Provenance: each value below was estimated by a machine-learned model emulating the named method, and none was calculated or measured. Some random noise has been added.

This section concerns H on the P site adjacent to the O interstitial in InP, whose binding energy (positive if they attract) (between neutral defects) in ML-estimated HSE06 hybrid DFT is about 2.40 eV.
According to ML-estimated r2SCAN meta-GGA, the relaxed work of adhesion for the Pt₃Sn(111)-on-litharge-type PbO(001) interface carrying a sheet density of 1.2e15 H atoms per cm² (remark: not checked against measurements) equals about 0.0 J/m².
Question: For a complex of a Sc interstitial defect and La incorporated on the Si sublattice in zinc-blende Si₀.₅Ge₀.₅ (an ordered alloy), what is the pair binding energy (neutral defects, positive if bound) in ML-estimated HSE06 hybrid DFT? Answer: 2.8 eV.
Entry for the Ti/SiGe(001) interface with an interstitial Zn atom (remark: an idealized interface): ML-estimated r2SCAN meta-GGA segregation energy per dopant atom = about -2.2 eV.
For the interface segregation energy (referenced to the dopant inside the semiconductor, negative if the best interface site attracts it) of Be₅Au on Si(001) with an extra H atom between lattice sites at the interface (remark: an idealized interface), ML-estimated r2SCAN meta-GGA yields -1.2 eV.
This section concerns diamond cubic Si containing Fe at an interstitial site attached to a vacancy with four N on neighbouring lattice sites, whose trapping energy (energy released when the neutral cluster binds one more neutral interstitial) in ML-estimated HSE06 hybrid DFT is about 0.8 eV.
